Machine-learning estimates, not calculations

[ML-predicted r2SCAN+rVV10] Pnma Sr₃SiO(010)/P2₁ HfZrO₄(001) [ferroelectric hafnia (100)]: work of separation = 1.6 J/m²
[ML-predicted r2SCAN+rVV10] I4/mmm Mn₂Au(001)/Cmcm CaPtO₃(001) (remark: this method failed a lab check: work of separation): work of separation = 2.72 J/m²
[ML-predicted r2SCAN+rVV10] Pbam Y4C5(110) on Pnma SrCaSn(100) (remark: this method failed a lab check: work of separation): work of separation = 1.15 J/m²
[ML-predicted r2SCAN+rVV10] Fd3̄m YRh₂(111)/C2/c Al₂Ge₂O₇(110) (remark: this method failed a lab check: work of separation): work of separation = 2.96 J/m²
[ML-predicted r2SCAN+rVV10] R3̄m Ti₅Al₂C₃(0001)/Pmmn Cu₃Al(001): work of separation = 3.99 J/m²
[ML-predicted r2SCAN+rVV10] R-3c LaAlO3(11-20) on C2/c Ta2O5(100): work of separation = 1.32 J/m²
[ML-predicted r2SCAN+rVV10] P6₃/mmc C(0001)/Pmn2₁ Ag₃PS₄(010) (remark: this method failed a lab check: work of separation): work of separation = 0.26 J/m²
[ML-predicted r2SCAN+rVV10] P3̄m1 Ta₂C(0001)/Fm3̄m Ac(111): work of separation = 2.93 J/m²
[ML-predicted r2SCAN+rVV10] I4₁/amd Mo₂N(001)/I4/mmm NbPd₃(001): work of separation = 4.34 J/m²
[ML-predicted r2SCAN+rVV10] P6/mmm HfB2(11-20) on Pnma Cr3C2(001): work of separation = 5.47 J/m²
[ML-predicted r2SCAN+rVV10] Mo(110)–SrHfO₃(001) interface (remark: this method failed a lab check: a work of adhesion's change between two substrates): work of separation = 1.94 J/m²
[ML-predicted r2SCAN+rVV10] Pmmn Cu3Ge(001) on Pnma BaCu2S2(100) (remark: this method failed a lab check: work of separation): work of separation = 1.8 J/m²
[ML-predicted r2SCAN+rVV10] P4/nmm ZrSiSe(001)/I4/m Ti₄O₅(101): work of separation = 1.7 J/m²
[ML-predicted r2SCAN+rVV10] Cmcm YGe(111)/P3̄m1 ZrTe₂(0001): work of separation = 0.78 J/m²
[ML-predicted r2SCAN+rVV10] C2/m Nb₂Se(001)/R3̄m CdCl₂(0001) (remark: this method failed a lab check: work of separation): work of separation = 0.35 J/m²
[ML-predicted r2SCAN+rVV10] P2₁/c Pt₅Se₄(001)/Fm3̄m LaMg₃(110): work of separation = 2.43 J/m²
[ML-predicted r2SCAN+rVV10] Os(0001) on TiAl-ended Ti3AlN(111) (antiperovskite structure) (remark: this method has passed no lab check, and failed one on pairs that react): work of separation = 5.76 J/m²
[ML-predicted r2SCAN+rVV10] P63/mmc Er(10-11) on R-3m BaTiF6(11-20) (remark: this method failed a lab check: work of separation): work of separation = 2.47 J/m²
[ML-predicted r2SCAN+rVV10] P6/mmm AlB₂(101̄2)/P6̄2m Pd₂Ge(101̄0): work of separation = 2.95 J/m²
[ML-predicted r2SCAN+rVV10] P4/nmm CuMnAs(001)/Pnma TiB(001): work of separation = 3.84 J/m²
[ML-predicted r2SCAN+rVV10] I4/mmm MoSi₂(001)/F4̄3m ZnTe(100) (remark: this method failed a lab check: work of separation): work of separation = 1.15 J/m²
[ML-predicted r2SCAN+rVV10] I4̄2d SiO₂(001)/P2/c ScTaO₄(110): work of separation = 2.04 J/m²
[ML-predicted r2SCAN+rVV10] Fd3̄m LaNi₂(111)/Fd3̄m Si(111) (remark: this method failed a lab check: work of separation): work of separation = 2.85 J/m²
[ML-predicted r2SCAN+rVV10] P6₃/mmc PdTe(101̄0)/R3̄m CdCN₂(011̄2) (remark: this method failed a lab check: work of separation): work of separation = 0.34 J/m²
[ML-predicted r2SCAN+rVV10] V(110)–Ta-terminated tungsten carbide-structured TaN(101̄1) interface (remark: this method has passed no lab check, and failed one on pairs that react): work of separation = 4.71 J/m²
[ML-predicted r2SCAN+rVV10] Sr(111) on LiYF4(112) (scheelite structure) (remark: this method failed a lab check: a work of adhesion's change between two substrates): work of separation = 0.51 J/m²
[ML-predicted r2SCAN+rVV10] Fd3̄m Si(111)/P4̄m2 HgCdTe₂(001) [zincblende (100)]: work of separation = 1.33 J/m²
[ML-predicted r2SCAN+rVV10] Pmmn Cu₃Sn(100)/C2/c Pd₅B₂(100): work of separation = 2.84 J/m²
[ML-predicted r2SCAN+rVV10] I4/m Ti₅Se₄(110)/P3̄m1 SrMg₂As₂(101̄1) (remark: this method failed a lab check: work of separation): work of separation = 0.69 J/m²
[ML-predicted r2SCAN+rVV10] TiAl(101) on C(0001) (graphite structure) (remark: this method failed its lab check): work of separation = 0.51 J/m²
[ML-predicted r2SCAN+rVV10] P6₃/mmc Ru(0001)/I4/m Hf₅Te₄(110): work of separation = 2.48 J/m²
[ML-predicted r2SCAN+rVV10] CuZn(110) on Mo2C(110) (ζ-Fe2N structure) (remark: this method has passed no lab check, and failed one on pairs that react): work of separation = 3.24 J/m²